Surrogate-model predictions

Q: What does ML-r2SCAN+rVV10 give for ScPd3(111) deposited on SrTl(100)?
A: The work of separation per unit area is 2.19 J/m2.

Task: estimate the ML-r2SCAN+rVV10 result for polar orthorhombic ZrO2(100) deposited on Ar(100).
Answer: work of separation per unit area 0.22 J/m2

Task: estimate the ML-r2SCAN+rVV10 result for Ta2B(001) deposited on NbC(100).
Answer: work of separation per unit area 3.94 J/m2

Task: estimate the ML-r2SCAN+rVV10 result for Ta3Al2C(110) deposited on Ni3S2(01-12).
Answer: work of separation per unit area 4.39 J/m2

Task: estimate the ML-r2SCAN+rVV10 result for MoGe2(001) deposited on MgAu(110).
Answer: work of separation per unit area 2.21 J/m2

Q: What does ML-r2SCAN+rVV10 give for Sr2ZnN2(110) deposited on CsICl2(01-12)?
A: The work of separation per unit area is 0.37 J/m2.

Q: What does ML-r2SCAN+rVV10 give for YbHg(100) deposited on ZnCl2(100) (remark: this method failed a lab check: work of separation)?
A: The work of separation per unit area is 1.75 J/m2.

Task: estimate the ML-r2SCAN+rVV10 result for Imm2 Cu2GeTe3(101) on P63/mmc Cr2AlC(0001).
Answer: work of separation per unit area 3.04 J/m2

Task: estimate the ML-r2SCAN+rVV10 result for Fm-3m Th(100) on Pnma CoB(210).
Answer: work of separation per unit area 3.77 J/m2

Q: What does ML-r2SCAN+rVV10 give for V(100) deposited on Mo(110)?
A: The work of separation per unit area is 4.75 J/m2.

Task: estimate the ML-r2SCAN+rVV10 result for Pmmn Cu3Ge(001) on Im-3m W(110).
Answer: work of separation per unit area 3.65 J/m2

Task: estimate the ML-r2SCAN+rVV10 result for NbO(100) deposited on Gd2Sn2O7(110) (remark: this method failed a lab check: work of separation).
Answer: work of separation per unit area 1.89 J/m2

Q: What does ML-r2SCAN+rVV10 give for Au(110) deposited on CaCO3(10-14) (remark: this method failed a lab check: work of separation)?
A: The work of separation per unit area is 0.6 J/m2.

Task: estimate the ML-r2SCAN+rVV10 result for RuO2(100) deposited on YScO3(100) (remark: this method failed a lab check: work of separation).
Answer: work of separation per unit area 2.09 J/m2

Task: estimate the ML-r2SCAN+rVV10 result for Pt(110) deposited on RbAlF4(001) (remark: this method failed a lab check: work of separation).
Answer: work of separation per unit area 0.23 J/m2

Task: estimate the ML-r2SCAN+rVV10 result for Cr(100) deposited on InGaP2(100) [zincblende (110)] (remark: this method failed a lab check: work of separation).
Answer: work of separation per unit area 2.46 J/m2